| Compound | Symmetry | Functional | Interband ε2 (2 eV) |
|---|---|---|---|
| intermetallic SrRh2Pt9 | I4_1/amd | ML-DFT (r2SCAN) | 23.4 |